ML estimates for possibly hypothetical materials.

Calculations on trigonal MgTe2Zn2Zr (P-3m1, no. 164) with ML-r2SCAN yield an α_s (opaque sample) of 59 %.

With ML-r2SCAN, we obtain for orthorhombic Au2Ir2NiY3Zn (Amm2, no. 38) an α_s (opaque sample) of 39 %.

With ML-r2SCAN, we obtain for Ba5IrAg2 (Cmm2) an α_s (opaque sample) of 49 %.

Calculations on Be12Al7Mo9Pd4Rh2 (P1) with ML-r2SCAN yield an α_s (opaque sample) of 42 %.